Surrogate-model predictions

## cubic Ba3SnO(100) on top of cubic calcium(100)
ML-predicted r²SCAN+rVV10 results
work of separation: 1.24 J/m²

## cubic palladium(100) on top of hexagonal barium aluminate (0001)
ML-predicted r²SCAN+rVV10 results
remark: this method failed a lab check: work of separation
work of separation: 1.34 J/m²